Estimated by a model fitted to DFT

Formula  Method  Remark  Work of separation per unit area [J/m2]
rhombohedral Ni3Se2(10-11)/hexagonal WC(11-20) junction  ML-r2SCAN+rVV10  -  2.51
Pm-3m Po(100) on P63/mmc Lu(0001)  ML-r2SCAN+rVV10  -  2.43
hexagonal Ti(0001)/tetragonal RbN3(001) junction  ML-r2SCAN+rVV10  this method failed a lab check: work of separation  2.61
rhombohedral CsICl2(01-12)/trigonal HfS2(0001) junction  ML-r2SCAN+rVV10  -  0.16
R3m BaTiO3(11-20) on Cmcm Al2TiO5(010)  ML-r2SCAN+rVV10  -  1.3
Pm-3m TbZn(110) on Pm-3m TbHg(111)  ML-r2SCAN+rVV10  -  1.96
orthorhombic CsS(010)/cubic CeO2(111) junction  ML-r2SCAN+rVV10  -  0.42
P42/mnm MoO2(100) on Fm-3m HfC(100)  ML-r2SCAN+rVV10  -  1.35
CsCl-type YbPd(111)/orthorhombic TiGe2(001) junction  ML-r2SCAN+rVV10  -  2.75
P63/mmc Mg(10-11) on Pnma Li3PO4(101)  ML-r2SCAN+rVV10  this method failed a lab check: work of separation  0.61
tetragonal TiAlN2(001) [rock salt (100)]/rhombohedral CdCN2(01-12) junction  ML-r2SCAN+rVV10  this method failed a lab check: work of separation  1.43
Pm-3m FeNi3(100) on Pnma SrNbO3(010)  ML-r2SCAN+rVV10  -  3.03
trigonal Se(10-10)/rock-salt LiI(100) junction  ML-r2SCAN+rVV10  -  0.23
fcc Pt(100)/C15 NdPt2(111) junction  ML-r2SCAN+rVV10  -  4.62
WC-type MoP(0001)/cubic VN(100) junction  ML-r2SCAN+rVV10  -  4.04
orthorhombic V2B3(010)/tetragonal CuBSe2(110) junction  ML-r2SCAN+rVV10  this method failed a lab check: work of separation  2.59